ML estimates for possibly hypothetical materials

Q: What does ML-DFT-r2SCAN give for Co5V2Nb2 in P-1?
A: The largest magnetic moment from the spin density integrated over an atomic sphere is 1.44 Bohr magnetons.

Task: estimate the ML-DFT-r2SCAN result for Ca2Mg in I4/mmm.
Answer: dielectric loss factor ε″ at 633 nm wavelength 4.6

Task: estimate the ML-DFT-r2SCAN result for Nb3AlMn2 in P4/mmm.
Answer: universal anisotropy factor AU 0.51

Task: estimate the ML-DFT-r2SCAN result for MnGe15O24 in C2.
Answer: C44 30.1 GPa